Estimates, from a fitted model

Columns: ML-estimated Debye characteristic temperature [K]; ML-estimated melting point [K]; ML-estimated thermal conductivity [W/(cm K)]
GeB2Mo5 (I4/mcm, tetragonal): 486 2363 0.22
TiGa0.15Al2.85: 653 1663 0.41
HoPbTa: 192 1963 0.09
Sr2Mn2CdP2O2: 278 1543 0.024
CeGeZn: 299 1607 0.028
Sm0.06Y1.94Ge3: 333 1529 0.075
La3Rh4Cu13: 303 1334 0.30
V4TeP20: 448 1252 0.055